Predictions of a model fitted to DFT for known or invented materials:

Calculations on neutral V$_\text{Ge}$ in In$_{2}$GeTe [I$\bar{4}$2d, #122] (Ge-rich) with ML-r2SCAN+rVV10 yield a formation energy of 1.79 eV.

Calculations on a (10$\bar{1}$2) slab of HfPoIn$_{4}$ [P6$_{3}$mc, #186] with ML-GGA-PBEsol yield an E$_{surf}$ of 0.47 J/m^2.

With ML-r2SCAN with HSE06 band edges, we obtain for LaCo$_{5}$ on a SiGe(001) substrate (remark: this method failed a lab check) an E$_{c}$ − E$_{F}$ at the interface of 0.53 eV.

With ML-r2SCAN with HSE06 band edges, we obtain for Au$_{2}$Pb on an InGaP$_{2}$(001) substrate (remark: this method failed a lab check) an E$_{c}$ − E$_{F}$ at the interface of 1.04 eV.

With ML-r²SCAN, we obtain for a (110) slab of BiRuO$_{3}$ [Cc, #9] an E$_{ad}$ of H using r²SCAN of -0.97 eV.

With ML-r²SCAN, we obtain for Ge12Ga17 [I-43m] a predicted VBM–CBM gap of 0.00 eV.

With ML-r²SCAN, we obtain for In6WO12 [R-3] a mean linear CTE at 300 K of 7.6 10⁻⁶/K.

Calculations on FeCd$_{3}$Be$_{4}$Si$_{8}$Sb$_{16}$ [P$\bar{4}$m2, #115] with ML-r2SCAN+rVV10 yield an elastic shear modulus of 31.4 GPa.